Machine-learning estimates for possibly hypothetical materials

With ML-r2SCAN, we obtain for ZnCoCu4Sn2Se6O2 in P-1, #2 a κL (avg., isotopically pure, 300 K, r2SCAN-BTE) of 2.04 W/mK.

Calculations on a vacant H site in C11H8N2 in P-1, #2 with ML-r²SCAN with HSE06 band edges (remark: further charges may be stable) yield an ε(+1/0) − Ev of 1.12 eV.

With ML-r²SCAN+rVV10 with HSE06 band edges, we obtain for a Mg substitutional on Ga in InGa2N3 in Cc, #9 (remark: further charges may be stable) an acceptor ionization energy (0/−1) of 0.12 eV.

With ML-r2SCAN, we obtain for non-crystalline (Al2O3)0.467(SrO)0.361(B2O3)0.172 (remark: a learned potential made the glass) a low-frequency dielectric constant of 8.2.

Calculations on the (110) surface of Sc5TiZn4 in P4/mmm, #123 with ML-r²SCAN+rVV10 yield an electron work function of 3.85 eV.

Calculations on Bi(0001) on a CaO2(001) substrate with ML-r²SCAN+rVV10 (remark: this method failed a lab check) yield a W_sep of 0.38 J m⁻².

Calculations on Sc2RuSnC in P4/mmm, #123 with ML-r2SCAN yield an E_form of -0.57 eV/atom.

Calculations on CuMgSnS4 in Imma, #74 with ML-r2SCAN yield an estimated bandgap energy of 0.00 eV.